Estimated by a model fitted to DFT

At the ML-r2SCAN+rVV10 level, a W2C(010)/MoP(10-10) stack shows a W_sep of 4.11 J m-2.

At the ML-r2SCAN+rVV10 level, a Bi2Ru2O7(110)/TiRu(110) stack shows a W_sep of 4.12 J m-2.

At the ML-r2SCAN+rVV10 level, a SnF3(100)/HfPdSn(100) stack shows a W_sep of 1.09 J m-2.

According to ML-r2SCAN+rVV10, a LuS(100)/Co2B(211) stack has a W_sep of 2.95 J m-2.